{"formula": "La₃Ir/amorphous ZrO₂ interface", "xc": "ML-r2SCAN meta-GGA", "remark": "a learned potential made the glass; this method failed a lab check", "EWF [eV]": 3.57}
{"formula": "crystalline Al₃TaN₄/amorphous HfO₂ interface", "xc": "ML-r2SCAN meta-GGA", "remark": "a learned potential made the glass; this method failed a lab check", "EWF [eV]": 3.79}
{"formula": "crystalline NbZrN₂/amorphous HfO₂ interface, interfacial oxygen 7 nm⁻²", "xc": "ML-r2SCAN meta-GGA", "remark": "a learned potential made the glass; this method failed a lab check", "EWF [eV]": 4.67}
{"formula": "W₃Ni/amorphous Al₂O₃ interface", "xc": "ML-r2SCAN meta-GGA", "remark": "a learned potential made the glass; this method failed a lab check", "EWF [eV]": 4.14}
{"formula": "crystalline W₃Os/amorphous SiO₂ interface", "xc": "ML-r2SCAN meta-GGA", "remark": "a learned potential made the glass; this method failed a lab check", "EWF [eV]": 4.52}
{"formula": "Cu₃Pt/amorphous Al₂O₃ interface, interfacial oxygen 7 nm⁻²", "xc": "ML-r2SCAN meta-GGA", "remark": "a learned potential made the glass; this method failed a lab check", "EWF [eV]": 6.21}
{"formula": "Mo3Cd on amorphous ZrO2 with 7 O/nm² between them", "xc": "ML-r2SCAN meta-GGA", "remark": "a learned potential made the glass; this method failed a lab check", "EWF [eV]": 4.51}
{"formula": "GaTa/amorphous Al₂O₃ interface", "xc": "ML-r2SCAN meta-GGA", "remark": "a learned potential made the glass; this method failed a lab check", "EWF [eV]": 4.14}
{"formula": "Pt₃Y/amorphous HfSiO₄ interface, interfacial oxygen 2 nm⁻²", "xc": "ML-r2SCAN meta-GGA", "remark": "a learned potential made the glass; this method failed a lab check", "EWF [eV]": 4.93}
{"formula": "crystalline HfTiN₂/amorphous ZrO₂ interface", "xc": "ML-r2SCAN meta-GGA", "remark": "a learned potential made the glass; this method failed a lab check", "EWF [eV]": 3.54}
{"formula": "Ga3Be on amorphous ZrO2 with 7 O/nm² between them", "xc": "ML-r2SCAN meta-GGA", "remark": "a learned potential made the glass; this method failed a lab check", "EWF [eV]": 4.15}
{"formula": "CdW on amorphous HfO2", "xc": "ML-r2SCAN meta-GGA", "remark": "a learned potential made the glass; this method failed a lab check", "EWF [eV]": 3.81}